Q: What does ML-r2SCAN give for Mn2Pt5Cu in Cmmm?
A: The mean imaginary dielectric constant ε₂ due to interband transitions at wavelengths of 800 to 2500 nm is 35.

Task: estimate the ML-r²SCAN+rVV10 result for Sc4AsTe2Se in P2/m, no. 10.
Answer: mean imaginary dielectric constant ε₂ due to interband transitions at wavelengths of 800 to 2500 nm 11

Task: estimate the ML-r2SCAN result for AgAsAl6 in P4/mmm.
Answer: mean imaginary dielectric constant ε₂ due to interband transitions at wavelengths of 800 to 2500 nm 72

Task: estimate the ML-r2SCAN result for RbZr4S8 in F-43m, no. 216.
Answer: mean imaginary dielectric constant ε₂ due to interband transitions at wavelengths of 800 to 2500 nm 0